Approximate values: calculated results with some random noise added.

For the segregation energy (from the interior of GaN) for F as an interstitial at the interface of Al0.25Ga0.75N on GaN(0001) (2.85×10¹⁴ per cm²), the approximate HSE value is about -0.18 eV.
The approximate r²SCAN solute-vacancy binding energy (positive if they attract) for migration of the $\mathrm{Ru_{W}}$–$\mathrm{V_{W}}$ pair in cubic wolfram (Im$\bar{3}$m, #229, bcc) is about 0.45 eV.
For the YScO$_{3}$(001) [Pnma]/AlInAs$_{2}$(100) [P$\bar{4}$m2] [zincblende (110)] interface, we find the approximate r2SCAN+rVV10 with HSE06 band edges conduction offset (film less substrate) to be 1.5 eV.
This section concerns $\mathrm{W_{Hf}}$–$\mathrm{V_{Hf}}$ in monoclinic hafnium zirconate (Pc, #7, chemically ordered alloy) (remark: W_Hf–v_Hf can rearrange into a lower defect; a level of W_Hf–v_Hf may be missing), whose transition level above valence band (-2/-3) in approximate PBE0 is 4.36 eV.
Note that the approximate r2SCAN+rVV10 with HSE06 band edges hole barrier for the V$_{2}$GaC(0001) [P6$_{3}$/mmc]/Sm$_{2}$O$_{2}$Se(01$\bar{1}$1) [P$\bar{3}$m1] interface (remark: this method failed a lab check: a barrier's change between two metals on one substrate; 4f levels left out) is 2.8 eV.
Modelling $\mathrm{La_{Zr}}$–$\mathrm{H_{i}}$ in monoclinic zirconium(IV) oxide (P2$_{1}$/c, #14) with approximate HSE, one finds that the binding energy (positive if they attract) (between neutral defects) is 5.19 eV.
The entry for F on O's site next to N on O's site in alpha-quartz GeO2 (P3121) (remark: the host may rearrange around F_O–N_O(+3); F_O–N_O(+3) may not be converged; the host may rearrange around N_O(+2)) records the approximate r²SCAN binding energy (positive if they attract) (F_O(+1) + N_O(+2) → F_O–N_O(+3)) as -0.6 eV.
Note that the approximate HSE binding energy (positive if they attract) (between neutral defects) for $\mathrm{Sn_{Ga}}$–$\mathrm{V_{O}}$ in monoclinic gallium sesquioxide is 0.5 eV.
The segregation energy per defect for a Σ7(123) rhodium grain boundary containing an interstitial oxygen impurity at site 2, according to approximate r²SCAN, is -1.19 eV.
In the approximate r2SCAN+rVV10 with HSE06 band edges description of PtTe2 on PtSe2 (remark: this method failed a lab check: barrier for holes), the hole barrier from the lower sheet into the upper is -0.96 eV.
Modelling $\mathrm{Hf_{Al}}$–$\mathrm{La_{Al}}$ in alpha-aluminum(III) oxide (R$\bar{3}$c, #167) with approximate PBE0, one finds that the transition level above valence band (+1/0) is 7.19 eV.
With approximate r²SCAN, the energy relative to the main interface site (in place of Ga, in the second atomic layer of GaAs) for interfacial Sc occupying Al or Ga lattice sites in the AlAs/GaAs(001) heterostructure (1.56 x 10^14 cm^-2) is about 0.1 eV.
Turning to $\mathrm{F_{O}}$–$\mathrm{Y_{Hf}}$ in zircon-type hafnium(IV) silicate, the approximate PBE0 binding energy (positive if they attract) (F_O(+1) + Y_Hf(-1) → F_O–Y_Hf(0)) amounts to 0.62 eV.
The approximate HSE prediction for the partition energy (inside Si0.5Ge0.5 less inside Si) of substitutional Ga on Ge or Si sites at the Si$_{0.5}$Ge$_{0.5}$/Si(110) interface (1.19 x 10^14 cm^-2) (remark: the alloy is an ordered stand-in) is about -0.5 eV.
Here the electron barrier for the WN(10$\bar{1}$2) [P$\bar{6}$m2]/BaTiO$_{3}$(100) [Amm2] interface (remark: this method failed a lab check: a barrier's change between two metals on one substrate) is given by approximate r2SCAN+rVV10 with HSE06 band edges as about 0.5 eV.
When Sn in place of Ge or Si at the interface of Ge on Si(001) (1.69×10¹⁴ per cm²) is treated with approximate HSE, the partition energy (inside Ge less inside Si) is about 0.03 eV.
[approximate HSE] The top of the highest hop in which the guest moves for Be migration by the vacancy mechanism in GaN (P63mc, wurtzite, on Ga's site, paired with a vacancy of Ga, charge -4) (remark: The guest and the vacancy have formal charges of one sign, so they may repel, and be kept together only by the definition) is about 2.04 eV.
Result for a bilayer with BiBrTe on top of GaSe, approximate r2SCAN+rVV10 with HSE06 band edges level, electron barrier from the lower sheet into the upper: about -1.3 eV.
